Q: What does ML-r²SCAN give for amorphous aluminum silicon oxynitride (Al0.53Si0.47O1.487N0.165) (remark: a learned potential made the glass)?
A: The low-frequency dielectric constant is 6.54.

Task: estimate the ML-r2SCAN+rVV10 with HSE06 band edges result for the hexagonal TaSi2(10-11)/tetragonal Zr3GeO8(101) interface (remark: this method failed a lab check).
Answer: Schottky barrier height for electrons 1.56 eV

Task: estimate the ML-r²SCAN result for Ba2CuGe2O7 (P-421m).
Answer: κ_L (avg., isotopically pure, 300 K, r2SCAN-BTE) 1.29 W/m-K

Q: What does ML-r²SCAN give for KNaLiAsO4 (P-1)?
A: The effective mass (holes) is 10.7 m_e.

Task: estimate the ML-r²SCAN result for Na4Li2O (sodium lithium oxide) (P-3m1).
Answer: shear modulus 6.8 GPa

Task: estimate the ML-r²SCAN result for S-doped Pd at 600 K.
Answer: grain-boundary segregation free energy ΔG_seg -1.08 eV

Task: estimate the ML-HSE result for La4Al2O (lanthanum aluminum oxide) (P-6m2).
Answer: predicted band-gap energy 0.00 eV

Task: estimate the ML-r²SCAN result for Y2RuAgC (P4/mmm).
Answer: shear modulus 58 GPa

Q: What does ML-r²SCAN give for crystalline AuMo in contact with HfO2 (remark: a learned potential made the glass)?
A: The unrelaxed work of adhesion is 1.91 J/m^2.

Task: estimate the ML-r2SCAN+rVV10 with HSE06 band edges result for single-layer ZrS2 on a RhTe2 electrode (remark: this method failed a lab check).
Answer: Schottky barrier height for electrons 0.31 eV

Task: estimate the ML-r2SCAN+rVV10 result for amorphous hafnium aluminum oxynitride (Hf0.87Al0.13O1.407N0.352) (remark: a learned potential made the glass).
Answer: formation energy relative to the pure elements -3.25 eV per atom

Q: What does ML-HSE give for RbGa3S7 (rubidium gallium sulfide) (I4_132)?
A: The predicted band-gap energy is 3.21 eV.

Task: estimate the ML-r²SCAN result for the (112) facet of Ba2PtIn7 intermetallic (P-4m2).
Answer: workfunction 3.58 eV

Q: What does ML-r²SCAN give for amorphous Se0.59Ge0.31S0.1 (remark: a learned potential made the glass)?
A: The low-frequency dielectric constant is 7.6.

Q: What does ML-HSE give for K3PO3Se (R3c)?
A: The predicted band-gap energy is 4.77 eV.

Q: What does ML-r2SCAN+rVV10 give for the (310) facet of MgBi2O6 (magnesium bismuth oxide) (Pbcn)?
A: The surface energy is 1.27 J/m^2.

Q: What does ML-r2SCAN+rVV10 give for the (001) surface of TiS3 (P21/m) (from the bulk band edges)?
A: The valence band maximum below the vacuum level is 5.61 eV.

Q: What does ML-r2SCAN+rVV10 give for CuPd(110) on top of Ga-terminated Ti2GaC(0001) (remark: this method failed a lab check)?
A: The work of separation is 3.59 J/m^2.

Task: estimate the ML-r2SCAN+rVV10 result for Mg(0001) on Pt2Si(101) (ThH2 structure) (remark: this method failed a lab check).
Answer: work of separation 2.54 J/m^2

Task: estimate the ML-r2SCAN+rVV10 result for single-layer MoS2 on a Cu(111) electrode.
Answer: rigid work of separation 1.00 J/m^2

Task: estimate the ML-r²SCAN result for Ca7Mg8CdGe16O48 (P2_1/c).
Answer: static relative permittivity 10.8

Q: What does ML-r²SCAN give for InAgZn (P2/m)?
A: The shear modulus is 20.2 GPa.

Q: What does ML-r²SCAN give for Hf2NiSi2 (C2/m)?
A: The predicted band-gap energy is 0.00 eV.

Task: estimate the ML model of a learned potential result for amorphous Se0.55As0.21Sb0.17Si0.07.
Answer: density (d) 4.40 g/cc